Estimates from a network trained on simulations for materials that may not exist (not first-principles results)

According to ML-r2SCAN+rVV10 with HSE06 band edges, P4/nmm PrOBr(001) on Pnma YAlO3(100) (remark: 4f levels left out) has a valence band offset E_v(PrOBr) − E_v(YAlO3) of 0.08 eV.
According to ML-r2SCAN meta-GGA, Be36Ge(CN2)35N2 in I-42m has an ε_∞ (r2SCAN) of 3.47.
According to ML-r2SCAN meta-GGA, lead metatantalate (PbTa2O6) in P4/mmm has a formation energy per atom of -2.72 eV/atom.
At the ML model of a learned potential level, amorphous Si91Al9 oxynitride with 31% N shows a mass density (ρ) of 2.57 g cm⁻³.